In place of calculations or measurements, all entries below give a machine-learned model's estimate of what the named method would yield. Some random noise has been added.

The short answer is that the estimated r2SCAN+rVV10 film-substrate work of separation (including relaxation, with the impurity remaining on the surface where it is more stable) for the W(110)/delafossite-type PtCoO2(11-20) interface with a sheet density of 1.3e15 N atoms per cm² (remark: this method has passed no lab check, and failed one on pairs that react) is 1.70 J/m2.
Within the estimated r2SCAN approximation, the bulk-to-interface segregation energy for the F interstitial at the interface of Si(110) with an overlayer of Lu (remark: an idealized interface) takes the value -3.6 eV.
In the case of one Cr atom in an interstitial position at the Ta (bcc)/SiGe(001) interface (remark: an idealized interface), the dopant segregation energy (best interface site relative to the semiconductor interior, negative if the interface is preferred) from estimated r2SCAN is -2.1 eV.
The short answer is that the estimated r2SCAN interfacial dopant segregation energy for the Gd3Si5/SiGe(110) interface with the S_i defect (remark: an idealized interface) is -4.3 eV.
With the estimated r2SCAN functional, the minimum segregation energy (interface minus semiconductor interior, at the most favourable site) for the Er5Si3 (Mn5Si3 type)/Ge(111) interface with a single B interstitial (remark: an idealized interface) works out to about -3.5 eV.
Result for Al occupying one Si site in the first coordination shell of Na on a host lattice site in silicon, estimated HSE06 level, neutral binding energy (referenced to the two isolated neutral defects, positive if pairing is favoured): 1.3 eV.
The estimated r2SCAN data give the impurity-modified work of separation for a layer of Rh(111) on a substrate of CaCO3(10-14) (calcite structure) with H at an areal density of 2.5 nm^-2 sandwiched between them (remark: not checked against measurements) as 0.6 J/m2.
Evaluating the neutral-pair binding energy for SiGe containing O occupying one Ge site and the As-on-Si substitution as nearest neighbours with estimated HSE06 gives about 0.91 eV.
For a system consisting of the Ag_Ge substitutional defect directly beside a single Fe interstitial in SiGe, ordered as zinc blende (the real alloy is random), the estimated HSE06 neutral binding energy (referenced to the two isolated neutral defects, positive if pairing is favoured) is 1.4 eV.
